Machine-learning estimates, not calculations

{"compound": "ZrSiSe(001)/BaNbO3(100) stack", "method": "ML-r2SCAN+rVV10", "work of separation per unit area [J/m^2]": 1.15}
{"compound": "rock-salt NbN(100)/ZrCoBi(100) stack", "method": "ML-r2SCAN+rVV10", "remark": "this method failed a lab check: work of separation", "work of separation per unit area [J/m^2]": 2.13}
{"compound": "PtGe2(010)/Co2MnGe(100) stack", "method": "ML-r2SCAN+rVV10", "work of separation per unit area [J/m^2]": 3.44}
{"compound": "YAg(111)/SrAg5(0001) stack", "method": "ML-r2SCAN+rVV10", "work of separation per unit area [J/m^2]": 2.07}
{"compound": "Sn(100)/As2Te3(201) stack", "method": "ML-r2SCAN+rVV10", "remark": "this method failed a lab check: work of separation", "work of separation per unit area [J/m^2]": 0.4}
{"compound": "Mg(0001)/PrOI(001) stack", "method": "ML-r2SCAN+rVV10", "remark": "this method failed a lab check: work of separation", "work of separation per unit area [J/m^2]": 0.16}
{"compound": "CuAl(001)/Ti2O(0001) stack", "method": "ML-r2SCAN+rVV10", "work of separation per unit area [J/m^2]": 3.73}
{"compound": "Nb2C(201)/VH2(111) stack", "method": "ML-r2SCAN+rVV10", "work of separation per unit area [J/m^2]": 3.5}
{"compound": "Ibam SiS2(100) on P-3m1 MgI2(0001)", "method": "ML-r2SCAN+rVV10", "work of separation per unit area [J/m^2]": 0.15}
{"compound": "NbGa3(001)/β-Co(100) stack", "method": "ML-r2SCAN+rVV10", "work of separation per unit area [J/m^2]": 3.56}
{"compound": "AgI(110)/BaSrTi2O6(100) [perovskite (110)] stack", "method": "ML-r2SCAN+rVV10", "work of separation per unit area [J/m^2]": 0.57}
{"compound": "Pt(111)/NbPd3(001) stack", "method": "ML-r2SCAN+rVV10", "work of separation per unit area [J/m^2]": 5.35}
{"compound": "LaPb3(111)/Ir(111) stack", "method": "ML-r2SCAN+rVV10", "work of separation per unit area [J/m^2]": 3.14}
{"compound": "R-3m PtCoO2(0001) on Fm-3m Rh(110)", "method": "ML-r2SCAN+rVV10", "work of separation per unit area [J/m^2]": 5.31}
{"compound": "ThN(100)/ZrGe2(001) stack", "method": "ML-r2SCAN+rVV10", "work of separation per unit area [J/m^2]": 2.1}
{"compound": "NbPd3(112)/Sb2Te2Se(0001) stack", "method": "ML-r2SCAN+rVV10", "remark": "this method failed a lab check: work of separation", "work of separation per unit area [J/m^2]": 1.37}